Properties predicted by machine learning (not first-principles results).

[ML-r2SCAN] Rb2AlRhO4 (C2/m, No. 12), neutral O monovacancy, μ_O at the O-rich limit: formation energy = 4.05 eV
[ML-r²SCAN with HSE06 band edges] NiP deposited on InGaAs2 (110) (remark: this method failed a lab check): electron barrier = -0.06 eV
[ML-r²SCAN+rVV10] amorphous Ge83Si17 oxide (remark: a learned potential made the glass): formation energy = -1.93 eV/atom
[ML-r²SCAN+rVV10] AgUBr6(001) surface (C2/c, No. 15): surface energy = 0.16 J/m2
[an ML model of a learned potential] amorphous Te11Ge16Ga11S62: density = 3.08 g/cm³
[ML-HSE06] Sc3InSe6 (R3, No. 146), antisite In on the Se sublattice (remark: further charges may be stable): transition level above valence band (+1/0) = 1.63 eV
[ML-r²SCAN+rVV10 with HSE06 band edges] 2H-AgAlO2 (10-10) on double perovskite Ca3WO6 (10-1): valence offset (film less substrate) = 1.22 eV
[ML-r²SCAN+rVV10] amorphous Ga0.93Hf0.07O1.53 (remark: a learned potential made the glass): density = 5.64 g/cm³
[ML-r2SCAN] Al2SiO5(100) surface (P42/mbc, No. 135): surface energy = 1.28 J/m2
[ML-r²SCAN+rVV10 with HSE06 band edges] cubic MgS (100) on tetragonal BiOI (001), coincidence cell 2: valence offset (film less substrate) = 1.15 eV
[ML-r2SCAN] Rb2MgO2 (I-42d), (100) surface: surface energy = 0.47 J/m2
[ML-r²SCANh] CsK2NaBeP2 (R3m): estimated band gap = 1.99 eV
[ML-r2SCAN] Mg2Sn3O8 (P63mc, No. 186): hole mass = 7.2 m_e
[ML-r²SCAN+rVV10] SrMgTe2 (Pnma): mean electron effective mass = 0.43 m_e
[ML-r2SCAN] LaIBrF (R3m, No. 160) (remark: without LO-TO splitting): highest zone-center phonon frequency = 284 cm-1
[ML-r2SCAN] Sr6Mn2Nb3Ga23Ni2 (R3), (0001) surface: surface energy = 1.00 J/m2
[an ML model of a dielectric-dependent hybrid + spin-orbit coupling] interface of NaTaO3 with LaScO3 on Sr0.5Ca0.5HfO3(001) (remark: this method failed a lab check): hole barrier from the first layer into the second = 0.03 eV
[ML-r2SCAN] Mo3Ga on Ge(110): interface energy = 1.36 J/m²
[ML-r2SCAN] Y4In6IrRu (Cm, No. 8): bulk modulus = 82 GPa
[ML-r²SCAN and HSE06] Ag2Ti2S7 (P4, No. 75): electronic permittivity = 8.6
[ML-r²SCAN+rVV10] cubic SrTiO3 (100)/monoclinic Cu2SiS3 (010) (remark: this method failed a lab check): work of separation = 1.00 J/m²
[ML-HSE06 + spin-orbit coupling] interface of InGaAs (81.25% In) with ZnMgTe (31.25% Zn) on GaAs(001) (remark: this method failed a lab check): electron barrier from the first layer into the second = 0.97 eV
[ML-r²SCAN+rVV10 with HSE06 band edges] rhombohedral AgInO2 (01-12) on tetragonal RbAlF4 (001), coincidence cell 2: valence offset (film less substrate) = 1.74 eV
[ML-HSE06 + spin-orbit coupling] interface of InP with InAlAs (25% In) on Al0.9375Ga0.0625As(001) (remark: this method failed a lab check): hole barrier from the first layer into the second = 0.01 eV